Estimated by a model fitted to DFT

W (110) [Im$\bar{3}$m] grown on Nb$_2$B$_3$ (010) [Cmcm] was studied in surrogate r²SCAN+rVV10, where its work of separation equals 4.8 J m-2. Within surrogate r²SCAN+rVV10, NaYS$_2$ (10$\bar{1}$4) [R$\bar{3}$m] grown on LiOH (001) [P4/nmm] is found to have a work of separation of 0.5 J m-2. P63/mmc LaSeF(10-12) on Fm-3m LiI(111) was studied in surrogate r²SCAN+rVV10, where its work of separation equals 0.8 J m-2. Within surrogate r²SCAN+rVV10, NbIr$_3$ (110) [Pm$\bar{3}$m] grown on NbIr (110) [P4/mmm] is found to have a work of separation of 5.9 J m-2. Zr$_2$InN (0001) [P6$_3$/mmc] grown on Rh$_2$P (100) [Fm$\bar{3}$m] was studied in surrogate r²SCAN+rVV10, where its work of separation equals 5.8 J m-2. Within surrogate r²SCAN+rVV10, TiO$_2$ (101) [I4$_1$/amd] grown on Cs$_2$PbCl$_6$ (110) [Fm$\bar{3}$m] is found to have a work of separation of 0.3 J m-2. TiC (100) [Fm$\bar{3}$m] grown on ZrRh$_3$ (100) [Pm$\bar{3}$m] was studied in surrogate r²SCAN+rVV10, where its work of separation equals 3.5 J m-2. TaMoN (001) [P4/nmm] grown on LaRu$_2$ (100) [Fd$\bar{3}$m] was studied in surrogate r²SCAN+rVV10, where its work of separation equals 2.1 J m-2.